# Properties predicted by machine learning for real and hypothetical materials (not calculations)

Q: What does ML-r2SCAN give for Ag2Cu [I4/mmm]?
A: The stiffness matrix element C12 is 82 GPa.

Q: What does ML-r2SCAN give for CaRh5Se2 [Immm]?
A: The stiffness matrix element C12 is 102 GPa.

Q: What does ML-r2SCAN give for Ag3Ba3Pd2Rh [P-6m2]?
A: The stiffness matrix element C12 is 45 GPa.

Task: estimate the ML-r2SCAN result for Ca11Ir3Pd12Sc12Zr [Fm-3m].
Answer: stiffness matrix element C12 55 GPa

Task: estimate the ML-r2SCAN result for O3SeZn [Pnma].
Answer: stiffness matrix element C12 75 GPa

Task: estimate the ML-r2SCAN+U result for Sn2VF8 [C2/m].
Answer: stiffness matrix element C12 17 GPa

Q: What does ML-r2SCAN+rVV10 give for BaLa2Pd [Cmcm]?
A: The stiffness matrix element C12 is 17 GPa.

Task: estimate the ML-r2SCAN result for LaMgCu3 [I-4m2].
Answer: stiffness matrix element C12 56 GPa

Q: What does ML-r2SCAN give for Sc2CoNiC [P4/mmm]?
A: The stiffness matrix element C12 is 54 GPa.

Task: estimate the ML-r2SCAN result for Ca8O4Se [F-43m].
Answer: stiffness matrix element C12 43 GPa

Q: What does ML-r2SCAN give for IrLa [Pm-3m]?
A: The stiffness matrix element C12 is 89 GPa.

Q: What does ML-r2SCAN give for CHf2Mn [P63/mmc]?
A: The stiffness matrix element C12 is 71 GPa.

Q: What does ML-r2SCAN give for Au7NiSn6 [R3m]?
A: The stiffness matrix element C12 is 82 GPa.

Q: What does ML-r2SCAN give for BiFePt5 [P4/mmm]?
A: The stiffness matrix element C12 is 162 GPa.

Q: What does ML-r2SCAN give for Sr3(LaO3)P [P63/mmc]?
A: The stiffness matrix element C12 is 52 GPa.

Q: What does ML-r2SCAN+rVV10 give for Ba3Pt4Sb4 [Immm]?
A: The stiffness matrix element C12 is 48 GPa.

Q: What does ML-r2SCAN give for Ge5NbCu6 [Immm]?
A: The stiffness matrix element C12 is 100 GPa.

Task: estimate the ML-r2SCAN result for Ca2CuPt2 [R-3m].
Answer: stiffness matrix element C12 77 GPa

Q: What does ML-r2SCAN give for Al5HfMnNi [I4mm]?
A: The stiffness matrix element C12 is 67 GPa.

Task: estimate the ML-r2SCAN result for PSc3 [Pnma].
Answer: stiffness matrix element C12 50 GPa

Task: estimate the ML-r2SCAN result for AgBiCa2F8 [I4/mmm].
Answer: stiffness matrix element C12 62 GPa

Q: What does ML-r2SCAN give for FeMg6Ti [Cmmm]?
A: The stiffness matrix element C12 is 25 GPa.

Task: estimate the ML-r2SCAN result for Rh3SbZr2 [P-3m1].
Answer: stiffness matrix element C12 157 GPa

Task: estimate the ML-r2SCAN+rVV10 result for C3CaMn3N [Amm2].
Answer: stiffness matrix element C12 91 GPa